{"formula": "Ca4MgO5", "sg": "R3", "xc": "ML-r2SCAN+U", "mean electron mass [m_e]": 0.6}
{"formula": "antimony(0001)/gallium selenide monolayer junction", "xc": "ML-r2SCAN+rVV10 with HSE06 band edges", "remark": "this method failed a lab check", "electron barrier [eV]": 0.8}
{"formula": "Mg6CoSiGe3", "sg": "P-62m", "case": "Si and Ge on each other's sites, charge: 0", "xc": "ML-r2SCAN meta-GGA", "energy to exchange two nearby atoms [eV]": 0.0}
{"formula": "Ti4Hg4C3", "sg": "P-3m1", "case": "(0001) facet", "xc": "ML-r2SCAN meta-GGA", "work function [eV]": 4.4}
{"formula": "NiAl(110) on Ta2C(0001) (anti-CdI2 structure)", "xc": "ML-r2SCAN+rVV10", "remark": "this method failed a lab check", "work of separation [J/m²]": 4.5}
{"formula": "CsRb2ZrB3S8", "sg": "C2/m", "xc": "ML-r2SCAN+rVV10", "mean electron mass [m_e]": 1.7}
{"formula": "hafnium nitride (100)/lead iodide monolayer junction", "xc": "ML-r2SCAN+rVV10", "unrelaxed work of separation [J/m²]": 1.7}
{"formula": "amorphous Hf62Zr26Al12 oxide", "xc": "ML-r2SCAN+rVV10", "remark": "a learned potential made the glass", "Young's modulus [GPa]": 148}
{"formula": "VPd2 on top of H-terminated diamond(110)", "xc": "ML-r2SCAN with HSE06 band edges", "remark": "this method failed a lab check", "electron barrier [eV]": 4.8}
{"formula": "Y3HoSc16As16P4", "sg": "Cm", "xc": "ML-r2SCAN meta-GGA", "shear modulus [GPa]": 60}
{"formula": "PbHgSe2", "sg": "P3m1", "xc": "ML-r2SCAN+rVV10", "mean electron mass [m_e]": 0.18}
{"formula": "Co2Si", "sg": "Fm-3m", "case": "aluminum replacing silicon (AlSi), Δμ at the growth limit of lowest defect ΔH_f", "xc": "ML-r2SCAN with HSE06 band edges", "remark": "further charges may be stable", "formation energy with Fermi level in mid gap [eV]": 0.3}
{"formula": "copper diselenide on top of CdZnTe2(001)", "xc": "ML-r2SCAN meta-GGA", "interface energy [J/m²]": 0.2}
{"formula": "Ag2VO2(PO4)", "sg": "P-1", "xc": "ML-HSE06 hybrid DFT", "estimated band gap [eV]": 3.0}
{"formula": "lanthanum aluminum hafnium oxide glass (La0.44Al0.39Hf0.17O1.585)", "xc": "ML-r2SCAN+rVV10", "remark": "a learned potential made the glass", "Young's modulus [GPa]": 101}
{"formula": "SiAlON glass (20.1 at.% Si, 20.1 at.% Al, 38.9 at.% O and 20.9 at.% N)", "xc": "ML-r2SCAN meta-GGA", "remark": "a learned potential made the glass", "formation energy [eV/atom]": -2.3}
{"formula": "junction between GaAs1−xSbx (x = 0.75) and indium arsenide on In0.75Al0.25As(001)", "xc": "ML-HSE06+SOC", "remark": "this method failed a lab check", "electron barrier from the first layer into the second [eV]": -0.7}
{"formula": "As-Te-Sb-Se-Ge glass (27 at.% Te, 24 at.% Sb, 11 at.% Se and 7 at.% Ge, balance As)", "xc": "ML-r2SCAN+D3", "remark": "a learned potential made the glass", "formation energy [eV/atom]": 0.0}
{"formula": "cubic cesium hexachloroplatinate (111)/defect chalcopyrite zinc indium telluride (100) stack, coincidence cell 2", "xc": "ML-r2SCAN+rVV10 with HSE06 band edges", "valence offset (film less substrate) [eV]": -1.5}
{"formula": "a-HfO2/largely disordered BaV interface, with 4.5 interfacial O atoms per nm²", "xc": "ML-r2SCAN meta-GGA", "remark": "a learned potential made the glass; this method failed a lab check", "effective work function [eV]": 3.2}
{"formula": "Hf2MoO7", "sg": "P21", "case": "(102) surface", "xc": "ML-r2SCAN meta-GGA", "surface energy [J/m2]": 0.9}
{"formula": "SnSiO3", "sg": "Amm2", "case": "(100) facet", "xc": "ML-r2SCAN+rVV10", "ionization energy [eV]": 6.0}
{"formula": "germanium niobium bismuth oxide glass (Ge0.67Nb0.27Bi0.06O2.105)", "xc": "ML-r2SCAN with HSE06's shift", "remark": "a learned potential made the glass; this method failed a lab check", "estimated Tauc gap [eV]": 4.7}
{"formula": "Ag2CdSiTe4", "sg": "I-42m", "case": "silicon-on-cadmium antisite defect (SiCd)", "xc": "ML-r2SCAN with HSE06 band edges", "remark": "further charges may be stable", "transition level above valence band (+1/0) [eV]": 0.4}